Estimates, from a fitted model

Room-temperature ML-estimated conductivity effective mass of electrons of RbAuTe5: 0.308 free electron masses